However they are worded, all statements below give machine-learned estimates of the named method's results, not calculations or measurements. Some random noise has been added.

Estimated DFT (r2SCAN) relaxed separation work (lower of the values for leaving the impurity on the film or on the substrate) for the Pt (111)/HfO2 (101) (tetragonal zirconia type) junction incorporating C at a coverage of 0.14 ML (remark: not checked against measurements): 1.1 J/m^2.
The value we adopt for the estimated DFT (r2SCAN) work of separation of the Pb (111)/rock salt-structured MgO (110) interface after the addition of N at a dose of 1.1e15 cm^-2 (remark: not checked against measurements) is 0.01 J/m^2.
When Al3Sc (111) on delafossite-structured PtCoO2 (01-12) with B at a dose of 4.1e14 cm^-2 where the two meet (remark: not checked against measurements) is treated with estimated DFT (r2SCAN), the relaxed work of separation (impurity left on the energetically preferred surface) is 2.4 J/m^2.
For the Nb (110)/Ti-ended 211 MAX-structured Ti2AlN (0001) interface with 2/3 ML of Ti (remark: this method has passed no lab check, and failed one on pairs that react), the estimated r²SCAN+rVV10 work of separation is 3.9 J/m^2.
For the relaxed separation work (lower of the values for leaving the impurity on the film or on the substrate) for the Co (0001)/fluorite-structured ThO2 (111) interface with B at 10.6 atoms per nm² (remark: this method failed a lab check: a work of adhesion's change between two substrates), the estimated r²SCAN+rVV10 value is 1.1 J/m^2.
System: the Sr (111)-on-CuAl2-structured W2B (101) interface carrying 12.3 B atoms per square nanometre (remark: not checked against measurements); functional: estimated DFT (r2SCAN); relaxed work of separation: 2.49 J/m^2.
The entry for the Ir (001)/B-type pentoxide-structured Ta2O5 (110) junction incorporating a sheet density of 2.7e14 Zr atoms per cm² (remark: this method failed a lab check: a work of adhesion's change between two substrates) records the estimated r²SCAN+rVV10 relaxed work of separation as 2.63 J/m^2.
Method: estimated DFT (r2SCAN); property: relaxed interfacial work of separation; structure: Re-ended rhenium diboride-structured ReB2 (0001) coated with Au (111), with 9.8e14 atoms/cm² of Al at the boundary (remark: not checked against measurements); value: 2.79 J/m^2.
The estimated r²SCAN+rVV10 prediction for the relaxed interfacial work of separation of Sc (0001) bonded to CrB-structured VB (111) with Cl at an areal density of 3.4 nm^-2 in between (remark: this method has passed no lab check, and failed one on pairs that react) is about 3.02 J/m^2.
